ML-PBEsol+U gives Cr(CaO₄)₂ [C2, #5] a summed IR intensity ΣI_IR of 4809 km/mol.

ML-r²SCAN+rVV10 and r²SCAN predicts that SrAs₂N₄ [C2, #5] has a summed IR intensity ΣI_IR of 5755 km/mol.

ML-r²SCAN+U and HSE06 predicts that BiNi₃O₆ [C2, #5] has a summed IR intensity ΣI_IR of 6053 km/mol.

ML-r2SCAN predicts that SrAgPO4 [Cmcm] has a summed IR intensity ΣI_IR of 4044 km/mol.